TiTe$_2$/1L MoSSe (Se side down) contact; ML-r2SCAN+rVV10; unrelaxed work of separation W$_{sep}$ 0.3 J/m^2
GdZn$_3$O$_4$ (P-3m1), neutral O monovacancy (V$_{O}$), O-rich growth conditions; ML-DFT (r2SCAN); defect formation energy 4.3 eV
cesium hexaiodoplatinate(IV) (P-3m1), (11-21) surface; ML-DFT (r2SCAN); ionisation energy 6.0 eV
strontium tin oxide (I4/mcm), Li incorporated on the Sr sublattice (Li$_{Sr}$); ML-r2SCAN with HSE06 band edges (remark: further charges may be stable); (0/1-) acceptor level above the valence band 0.9 eV
CeGdO$_2$Se (P3m1); ML-DFT (r2SCAN); m$_h$* 27 m_e
ZnO(10-10)–RuB$_2$ interface; ML-DFT (r2SCAN); interfacial energy 1.3 J/m^2
bilayer NiC2N2Te2; ML-r2SCAN+rVV10 (remark: this method failed a lab check); work of adhesion 0.26 J/m^2
AlGaN$_2$(0001)–MgY interface; ML-r2SCAN with HSE06 band edges (remark: this method failed a lab check); n-type barrier height 0.9 eV
largely disordered Pt3Mg on amorphous Al2O3; ML-DFT (r2SCAN) (remark: a learned potential made the glass); unrelaxed work of separation 2.2 J/m^2
Cu(001) on LiYF4(101) (scheelite structure); ML-r2SCAN+rVV10 (remark: this method failed a lab check); interfacial work of separation 0.5 J/m^2
Cs$_2$CdP$_2$S$_6$ (P2$_1$/c); ML-r2SCAN+rVV10; formation energy -0.9 eV atom⁻¹
SrScN2 (P4/nmm), (001) surface; ML-r2SCAN+rVV10; surface energy 0.7 J/m^2